Estimates from a network trained on simulations for real and hypothetical materials (not simulated directly):

[ML-DFT-r2SCAN] MgCoSn4 in I4/mcm: rms Fermi velocity ⟨v_F²⟩^(1/2) = 5.85 ×10⁵ m/s
[ML-DFT-r2SCAN] Y13Sc3 in Amm2: rms Fermi velocity ⟨v_F²⟩^(1/2) = 2.62 ×10⁵ m/s
[ML-DFT-r2SCAN] Hf6RhGa2 in P-62m: rms Fermi velocity ⟨v_F²⟩^(1/2) = 3.30 ×10⁵ m/s
[ML-DFT-r2SCAN] La3Y2Al6Cu5Pt in P-31m: rms Fermi velocity ⟨v_F²⟩^(1/2) = 3.61 ×10⁵ m/s
[ML-r²SCAN+U] RaCa7Mn5Ti3O23 in P1: rms Fermi velocity ⟨v_F²⟩^(1/2) = 3.80 ×10⁵ m/s
[ML-DFT-r2SCAN] NiRuHf2 in P21/m: rms Fermi velocity ⟨v_F²⟩^(1/2) = 3.63 ×10⁵ m/s
[ML-DFT-r2SCAN] Sc4NiRh2Y in R-3m: rms Fermi velocity ⟨v_F²⟩^(1/2) = 3.49 ×10⁵ m/s
[ML-DFT-r2SCAN] Sr2Cu3Zn5 in Ibam: rms Fermi velocity ⟨v_F²⟩^(1/2) = 5.81 ×10⁵ m/s
[ML-DFT-r2SCAN] Y12NiIr3RuRh3 in C2/m: rms Fermi velocity ⟨v_F²⟩^(1/2) = 3.15 ×10⁵ m/s
[ML-r²SCAN+U] Sr2Ti2Mn6As3O22 in R3m: rms Fermi velocity ⟨v_F²⟩^(1/2) = 1.36 ×10⁵ m/s
[ML-DFT-r2SCAN] MnRh12Ir3 in P4/mmm: rms Fermi velocity ⟨v_F²⟩^(1/2) = 3.63 ×10⁵ m/s
[ML-DFT-r2SCAN] Au2Si3Bi in C2/m: rms Fermi velocity ⟨v_F²⟩^(1/2) = 7.15 ×10⁵ m/s
[ML-DFT-r2SCAN] MgPd6Pt in P4/mmm: rms Fermi velocity ⟨v_F²⟩^(1/2) = 3.16 ×10⁵ m/s
[ML-DFT-r2SCAN] Nb2Ru5AlSi2 in R3m: rms Fermi velocity ⟨v_F²⟩^(1/2) = 3.26 ×10⁵ m/s
[ML-DFT-r2SCAN] Ba3GaO in Cmcm: rms Fermi velocity ⟨v_F²⟩^(1/2) = 2.92 ×10⁵ m/s
[ML-DFT-r2SCAN] MgNi5Al4 in P4/mmm: rms Fermi velocity ⟨v_F²⟩^(1/2) = 6.23 ×10⁵ m/s
[ML-DFT-r2SCAN] Sr4Pd2Tm in Cm: rms Fermi velocity ⟨v_F²⟩^(1/2) = 2.91 ×10⁵ m/s
[ML-DFT-r2SCAN] SnTi2Si2 in P4/mbm: rms Fermi velocity ⟨v_F²⟩^(1/2) = 3.17 ×10⁵ m/s
[ML-DFT-r2SCAN] Y5IrPd4 in P4/mmm: rms Fermi velocity ⟨v_F²⟩^(1/2) = 6.58 ×10⁵ m/s
[ML-DFT-r2SCAN] NdPtGa in Pnma: rms Fermi velocity ⟨v_F²⟩^(1/2) = 4.10 ×10⁵ m/s
[ML-DFT-r2SCAN] Ac4GaSe2S in P2/m: rms Fermi velocity ⟨v_F²⟩^(1/2) = 4.74 ×10⁵ m/s
[ML-DFT-r2SCAN] Hf4MgNiIrS12 in P1: rms Fermi velocity ⟨v_F²⟩^(1/2) = 1.59 ×10⁵ m/s
[ML-DFT-r2SCAN] BaPd2SbAs in I4/mmm: rms Fermi velocity ⟨v_F²⟩^(1/2) = 6.12 ×10⁵ m/s
[ML-DFT-r2SCAN] RuZn2Sn in P63/mmc: rms Fermi velocity ⟨v_F²⟩^(1/2) = 5.53 ×10⁵ m/s
[ML-DFT-r2SCAN] HfMgSi in I4/mmm: rms Fermi velocity ⟨v_F²⟩^(1/2) = 5.69 ×10⁵ m/s
[ML-DFT-r2SCAN] Y2CrPtC in P4/mmm: rms Fermi velocity ⟨v_F²⟩^(1/2) = 4.66 ×10⁵ m/s
[ML-DFT-r2SCAN] LaIn3Ge3 in Fdd2: rms Fermi velocity ⟨v_F²⟩^(1/2) = 4.59 ×10⁵ m/s
[ML-DFT-r2SCAN] Ta5Zn9Pd6 in P63/mmc: rms Fermi velocity ⟨v_F²⟩^(1/2) = 2.85 ×10⁵ m/s
[ML-r²SCAN+rVV10] Cs4Sc6CCl13 in I41/amd: rms Fermi velocity ⟨v_F²⟩^(1/2) = 2.13 ×10⁵ m/s
[ML-DFT-r2SCAN] Sc2Au3 in I4/mmm: rms Fermi velocity ⟨v_F²⟩^(1/2) = 5.43 ×10⁵ m/s
[ML-DFT-r2SCAN] In8Al2Ga in C2/m: rms Fermi velocity ⟨v_F²⟩^(1/2) = 11.5 ×10⁵ m/s
[ML-DFT-r2SCAN] Nb3W2Mo in Cmmm: rms Fermi velocity ⟨v_F²⟩^(1/2) = 8.0 ×10⁵ m/s